Estimates, from a fitted model

For each compound: ML-estimated average atomic volume [Å³]; ML-estimated bulk modulus [GPa]; ML-estimated Debye temperature θ_D [kelvin]; ML-estimated thermal conductivity [W/(cm K)]; ML-estimated energy of formation [eV/at.]
Rb$_5$As$_2$Au (P6$_3$/mmc): 37.6 18 140 0.0069 -0.48
PrNaSb$_4$O$_{12}$: 12.74 140 460 0.041 -2.04
SrCo1.84Fe0.16As2: 18.31 65 270 0.10 -0.62
PbNi$_2$La$_2$: 23.2 64 200 0.12 -0.48
EuTiSO4: 13.64 100 390 0.028 -2.85
NdS$_4$: 22.7 46 270 0.018 -1.33
Cu$_3$Zr$_2$Gd$_6$Sr$_3$O$_{19}$: 13.16 130 410 0.020 -3.15
Ag$_3$Zn$_3$K$_6$Sb$_2$As$_3$: 28.4 27 200 0.008 -0.45
Sb$_6$AgS$_2$: 27.1 38 180 0.009 -0.10
ErSeCl: 27.9 31 200 0.032 -2.31
KEuS11C4: 24.1 15 180 0.016 -0.37
Eu$_2$Te$_2$O$_7$: 14.84 80 310 0.026 -2.33
Mg$_3$Sn$_7$: 26.4 42 200 0.16 -0.12
Ho$_2$Se$_3$ (holmium(III) selenide): 27.1 60 230 0.020 -2.10
NiAsH4CO4: 10.24 32 350 0.020 -0.89
YbBiH$_5$CO$_7$: 10.44 54 340 0.018 -1.64
Zr0.35Ti0.65O2: 10.98 170 620 0.035 -3.43
Mn$_2$Sr: 22.9 45 240 0.034 0.09
CrTm$_3$S$_6$: 20.1 80 300 0.013 -1.96
Ca3Al2Ge2: 24.6 54 350 0.08 -0.58
Eu$_2$S$_3$Na$_2$Se$_2$O$_{17}$: 13.18 51 330 0.026 -1.99
CrDyP (Pnma): 17.55 110 370 0.053 -1.05
AlNaBaCl$_6$ (Pna2$_1$): 27.5 21 210 0.008 -2.33
Sn$_7$H$_3$ZrS: 20.8 46 200 0.09 -0.19